Estimated by a model fitted to DFT

{"formula": "Pm-3m YbIn(111) on P63/mmc MoS2(0001)", "xc": "ML-r²SCAN+rVV10", "remark": "this method failed a lab check: work of separation", "work of separation per unit area [J m-2]": 1.05}
{"formula": "orthorhombic ZrSi2(001) on top of cubic PbS(100)", "xc": "ML-r²SCAN+rVV10", "remark": "this method failed a lab check: work of separation", "work of separation per unit area [J m-2]": 1.09}
{"formula": "P63/mmc NbSe2(0001) on R-3m TlBiTe2(0001)", "xc": "ML-r²SCAN+rVV10", "remark": "this method failed a lab check: work of separation", "work of separation per unit area [J m-2]": 0.39}
{"formula": "rhombohedral MoB2(10-11) on top of orthorhombic W2C(101)", "xc": "ML-r²SCAN+rVV10", "work of separation per unit area [J m-2]": 5.28}
{"formula": "I-42d AgAlSe2(110) on C2/c CaAl4O7(100)", "xc": "ML-r²SCAN+rVV10", "work of separation per unit area [J m-2]": 1.02}
{"formula": "Pnma Ni2Si(101) on Fd-3m LiGa(111)", "xc": "ML-r²SCAN+rVV10", "work of separation per unit area [J m-2]": 1.95}
{"formula": "interface between Al(111) and In2O3(11−20) (corundum structure)", "xc": "ML-r²SCAN+rVV10", "remark": "this method failed a lab check: a work of adhesion's change between two substrates", "interface separation energy [J m-2]": 1.91}
{"formula": "cubic HoTl(110) on top of cubic Ag(111)", "xc": "ML-r²SCAN+rVV10", "work of separation per unit area [J m-2]": 1.96}
{"formula": "Pnnm NiSb2(010) on P2/c ScNbO4(110)", "xc": "ML-r²SCAN+rVV10", "remark": "this method failed a lab check: work of separation", "work of separation per unit area [J m-2]": 0.47}
{"formula": "Fd-3m YNi2(111) on Pm-3m LiTl(111)", "xc": "ML-r²SCAN+rVV10", "work of separation per unit area [J m-2]": 2.4}
{"formula": "I41/amd YSi2(101) on I41md TaP(101)", "xc": "ML-r²SCAN+rVV10", "work of separation per unit area [J m-2]": 2.72}
{"formula": "R3m NiS(11-20) on Pm-3m RuAl(100)", "xc": "ML-r²SCAN+rVV10", "work of separation per unit area [J m-2]": 3.72}
{"formula": "I41/amd Sn(110) on Pmmn RuB2(110)", "xc": "ML-r²SCAN+rVV10", "work of separation per unit area [J m-2]": 1.9}
{"formula": "cubic TaN(100) on top of cubic LaPt2(110)", "xc": "ML-r²SCAN+rVV10", "work of separation per unit area [J m-2]": 2.2}
{"formula": "hexagonal Zr(0001) on top of cubic InP(111)A", "xc": "ML-r²SCAN+rVV10", "remark": "this method failed a lab check: work of separation", "work of separation per unit area [J m-2]": 2.98}
{"formula": "monoclinic Hf2Te(100) on top of orthorhombic FeAl6(111)", "xc": "ML-r²SCAN+rVV10", "work of separation per unit area [J m-2]": 1.92}
{"formula": "hexagonal Pd2Si(10-10) on top of cubic Cu(110)", "xc": "ML-r²SCAN+rVV10", "work of separation per unit area [J m-2]": 3.33}
{"formula": "Pnma IrSi(101) on I4/mmm In(101)", "xc": "ML-r²SCAN+rVV10", "work of separation per unit area [J m-2]": 1.96}
{"formula": "Fm-3m Fe3Al(100) on P-4m2 InGaAs2(112) [zincblende (110)]", "xc": "ML-r²SCAN+rVV10", "remark": "this method failed a lab check: work of separation", "work of separation per unit area [J m-2]": 2.2}
{"formula": "Sc(0001) on Ta2Si(112) (CuAl2 structure)", "xc": "ML-r²SCAN+rVV10", "remark": "this method has passed no lab check, and failed one on pairs that react", "interface separation energy [J m-2]": 3.78}
{"formula": "R-3m NaYS2(10-14) on Pm-3m PbTiO3(100)", "xc": "ML-r²SCAN+rVV10", "work of separation per unit area [J m-2]": 1.77}
{"formula": "tetragonal Ir3Si(110) on top of cubic CaF2(110)", "xc": "ML-r²SCAN+rVV10", "remark": "this method failed a lab check: work of separation", "work of separation per unit area [J m-2]": 0.71}
{"formula": "monoclinic MoO2(10-1) on top of cubic NiSi2(111)", "xc": "ML-r²SCAN+rVV10", "work of separation per unit area [J m-2]": 1.59}
{"formula": "P63/mcm Ti5Si3(0001) on Fd-3m Bi2Ir2O7(111)", "xc": "ML-r²SCAN+rVV10", "work of separation per unit area [J m-2]": 4.32}